Learned estimates of DFT results for real and hypothetical materials (not first-principles results):

ML-r²SCAN run on Sn4PdPt3Ca2 [#115] finished: predicted electronic band gap Eg with SOC included = 0.00 eV
ML-HSE06 run on CrAlGa2S6 [#15] finished: predicted electronic band gap Eg with SOC included = 2.40 eV
ML-r²SCAN run on PdAg14Au [Amm2] finished: predicted electronic band gap Eg with SOC included = 0.00 eV
ML-r²SCAN run on CaCuSb2 [P4/nmm] finished: predicted electronic band gap Eg with SOC included = 0.00 eV